We used a machine-learned model to estimate what the named method would give for every value below; these are not calculations or measurements. Some random noise has been added.

The ML-predicted HSE06 prediction for the binding energy (positive if they attract) (between neutral defects) of Ge on Ga's site next to interstitial Cr in zinc-blende GaP (F-43m) is about 0.0 eV.
For a system consisting of oxygen-site phosphorus paired with a zinc vacancy defect in ZnO, the ML-predicted HSE06 E_bind for neutral defects (energy cost of separating the pair) is about 3.1 eV.
If ML-predicted HSE06 is used for interstitial Au next to interstitial B in wurtzite ZnO (P63mc), the resulting binding energy (> 0 is attractive) for neutral defects is 1.5 eV.
ML-predicted HSE06 puts the pair binding energy (neutral defects, energy cost of separating the pair) for the vacancy–N complex (V_Zn–N_S) in zincblende ZnS at 0.1 eV.
ML-predicted HSE06 | the complex formed by a missing oxygen atom and the scandium interstitial (V$_{\mathrm{O}}$–Sc$_{\mathrm{i}}$) in quartz-type GeO$_{2}$ | binding energy of the complex for neutral pair from neutral constituents (energy released on pairing) | 1.81 eV
The entry for a nitrogen-on-oxygen substitution paired with a scandium-on-copper substitution in cuprite Cu2O records the ML-predicted HSE06 binding energy (positive if they attract) (between neutral defects) as 1.3 eV.
In ML-predicted HSE06, the neutral binding energy (referenced to the two isolated neutral defects, positive if pairing is favoured) associated with the nearest-neighbour configuration of one Ni atom in place of a host Mo atom and Mg occupying one Mo site in 1L-MoS2 is 1.3 eV.
The short answer is that the ML-predicted HSE06 Eb for neutral defects (positive if bound) for a complex of a Re atom occupying a Hf lattice site and Ti at an interstitial site (Re_Hf–Tiᵢ) in HfO₂ (Pca2₁) is 6.2 eV.
For a vacancy of N next to As on N's site in BN (F-43m), ML-predicted HSE06 gives the binding energy (positive if they attract) (between neutral defects) as 1.9 eV.
We consider the S_Se–C_i pair in 2H-WSe2 (P6_3/mmc, No. 194), for which the ML-predicted HSE06 pairing energy (positive if bound) for neutral defects is about 0.30 eV.
For Al in an interstitial position neighboring an As-on-O substitution in ferroelectric orthorhombic HfO2, ML-predicted HSE06 gives the association energy (neutral pair from neutral constituents, energy released on pairing) as 3.8 eV.
